| compound | symmetry | functional | remark | result |
|---|---|---|---|---|
| Mg2AuAl | P6_3/mmc | ML-r2SCAN | - | G 47.8 GPa |
| amorphous Hf67Al18Zr15 oxynitride with 28% N | - | ML-r²SCAN+rVV10 | a learned potential made the glass | modulus of elasticity 160 GPa |
| Sr3Lu4O9 | R-3 | ML-r²SCAN+rVV10 | - | enthalpy of formation -3.57 eV atom⁻¹ |
| Ca2In6Sn(0001) | P-3m1 | ML-r2SCAN | - | electron work function 3.71 eV |
| ZrC(001) covered by Fe(110) | - | ML-r²SCAN+rVV10 | this method failed a lab check | W_sep 3.12 J/m2 |
| silver tetrabromoaluminate | P-42c | ML-HSE06 | - | predicted band gap 4.39 eV |
| HfTaZrOx glass (Hf:Ta:Zr = 57:35:8) | - | ML-r²SCAN with HSE06's shift | a learned potential made the glass; this method failed a lab check | predicted optical gap E_opt from Tauc extrapolation 4.89 eV |
| GeGaPO6 | P-31c | ML-r²SCAN, quasi-harmonic to first order | - | mean linear thermal expansion coefficient at room temperature from r2SCAN 5.8 10⁻⁶/K |
| In0.5625Ga0.4375As0.3125P0.6875/In0.3125Al0.6875As on InP(001) | - | ML-HSE06+SOC | this method failed a lab check | valence band discontinuity ΔE_v (positive if higher in In0.5625Ga0.4375As0.3125P0.6875) 0.11 eV |
| single-layer GaS in contact with IrTe2 | - | ML-r²SCAN+rVV10 with HSE06 band edges | this method failed a lab check | n-type barrier height 1.30 eV |
| monoclinic Ga2O3(100) on top of AlInN2(110) [wurtzite (10-10)], fit 2 | - | ML-r²SCAN+rVV10 | this method failed a lab check | W_sep 1.41 J/m2 |
| Tl2SnCl4 | Pbam | ML-r²SCAN+rVV10 | - | valence-band hole effective mass 0.88 m_e |